Within ML-r²SCAN+U, Sr2NiF6 [Pbca] is found to have an estimated E<sub>gap</sub> of 5.25 eV.